Surrogate-model predictions

{"compound": "diamond cubic Si", "system": "Sb_Si substitutional defect directly beside an interstitial Cr atom", "method": "ML-estimated HSE06", "binding energy (positive if they attract) (Sb_Si(+1) + Cr_i(+1) → Sb_Si–Cr_i(+2)) [eV]": -0.36}
{"compound": "alpha-Ge", "system": "Zn atom occupying a Ge site beside Pd at a Ge site", "method": "ML-estimated HSE06", "pair binding energy (Pd_Ge(+1) + Zn_Ge(-2) → Pd_Ge–Zn_Ge(-1)) [eV]": 0.9}
{"compound": "β-Ga2O3", "space_group": "C2/m", "system": "complex of substitutional Mg on the Ga sublattice and W at a Ga site", "method": "ML-predicted HSE06", "binding energy (Fermi level at the host's own trapped hole's level) [eV]": 0.57}
{"compound": "zinc-blende GaAs", "space_group": "F-43m", "system": "complex of a vacant As site and an extra, interstitial K atom", "method": "ML-HSE06", "binding energy associated with v_As(-1) + K_i(+1) → v_As–K_i(0) [eV]": 0.91}